Note: every value here is a machine-learned estimate of the named method's result; none was calculated or measured. Some random noise has been added.

The predicted pairwise binding energy for Sr occupying one Ge site with the Pt_Ge substitutional defect as its nearest neighbour in quartz-type GeO2 (remark: all defects neutral), using estimated HSE06, is 1.78 eV.
The estimated HSE06 value of the pairing energy (isolated neutral defects minus neutral pair, positive if bound) for Br substituting for S and the H_i defect on neighbouring sites in bulk 2H-MoS2 is 0.6 eV.
For the neutral-state binding energy for the nearest-neighbour pair of the Mn interstitial and a single As atom replacing Sb in zinc-blende GaSb, the estimated HSE06 value is 0.4 eV.
If you need the pair binding energy (neutral charge states, negative if unbound) for zinc-blende ZnS containing a single Au interstitial and interstitial vanadium as nearest neighbours, estimated HSE06 gives about 1.48 eV.
Estimated HSE06 predicts the binding energy for an interstitial Al atom and the Ta_i defect side by side in SrTiO3 (remark: all defects neutral) to be about 0.8 eV.
